Estimates for ideal, clean interfaces

| Crystal | Theory | Remark | Ideal work of separation [J m-2] |
|---|---|---|---|
| B (01-12) with a tetragonal MoO₂ (001) overlayer | estimated r2SCAN+rVV10 | this method failed a lab check: work of separation | 4.02 |
| SrV₂O₆ (001) with a V₆Si₅ (010) overlayer | estimated r2SCAN+rVV10 | this method failed a lab check: work of separation | 1.79 |
| Nb (110) with a MgAu (111) overlayer | estimated r2SCAN+rVV10 | - | 2.93 |
| Mo₃Ge (100) with a Zr₃AlN (010) overlayer | estimated r2SCAN+rVV10 | - | 3.95 |